Machine-learning estimates, not calculations

| compound | space group | case | theory | remark | result |
|---|---|---|---|---|---|
| cubic boron arsenide | - | pair made of a C dopant on a B site and a N dopant on an As site (CB–NAs) | ML-estimated HSE06 | - | pair binding energy (C_B (q = 0) + N_As (q = 0) -> (C_B-N_As) (q = 0), positive means attraction) 1.22 eV |
| hexagonal gallium nitride | - | pair made of a Mo dopant on a Ga site and a Ni interstitial (Mo_Ga–Ni_i) | estimated HSE06 | shallow levels aren't counted | charge-state transition level (0/+1) referenced to the VBM 2.33 eV |
| 2H-tungsten disulfide | - | pair made of a C dopant on a S site and a K dopant on a W site (CS–KW) | ML-predicted HSE06 | - | pair binding energy (C_S (q = 0) + K_W (q = -1) -> (C_S-K_W) (q = -1), positive means attraction) 1.45 eV |
| monoclinic hafnium oxide | P21/c, #14 | pair made of a P dopant on an O site and a H interstitial (P_O–H_i) | ML-HSE06 | - | pair binding energy (neutral defects, positive means attraction) 4.22 eV |
| C-type yttrium oxide | - | pair made of a Zn dopant on an Y site and an O vacancy (ZnY–VO) | ML-estimated HSE06 | shallow levels aren't counted | charge-state transition level (-3/-2) under the CBM 0.25 eV |
| wurtzite aluminum nitride | P63mc, #186 | pair made of a Sn dopant on an Al site and a Na interstitial (Sn_Al–Na_i) | ML-HSE06 | - | pair binding energy (Fermi level at the valence band maximum, positive means attraction) -0.5 eV |
| zinc-blende indium phosphide | F-43m, #216 | pair made of a Be dopant on an In site and a Zr dopant on an In site (BeIn–ZrIn) | ML-predicted HSE06 | - | pair binding energy (neutral defects, positive means attraction) 1.63 eV |
| silicon carbide | F-43m, #216 | vacancy-assisted diffusion of substitutional O on C sites, 3C, charge state -2 | ML-predicted r2SCAN | - | migration barrier 4.2 eV |
| wurtzite zinc oxide | P63mc, #186 | pair made of a Ca dopant on a Zn site and an In dopant on a Zn site (CaZn–InZn) | surrogate HSE06 | - | pair binding energy (Ca_Zn (q = 0) + In_Zn (q = +1) -> (Ca_Zn-In_Zn) (q = +1), positive means attraction) 0.01 eV |
| zirconium nitride | Fm-3m, #225 | vacancy-assisted diffusion of substitutional Re on N sites, rock-salt | ML-r2SCAN | - | migration barrier 3.77 eV |
| monoclinic zirconia | - | pair made of a P dopant on a Zr site and a vanadium interstitial | ML-HSE06 | - | pair binding energy (P_Zr (q = -1) + vanadium_i (q = 0) -> (P_Zr-vanadium_i) (q = -1), positive means attraction) 1.77 eV |
| diamond cubic silicon | - | pair made of a Bi substitutional and an Y substitutional (BiSi–YSi) | ML-predicted HSE06 | shallow levels aren't counted | charge-state transition level (+1/+2) referenced to the VBM 0.13 eV |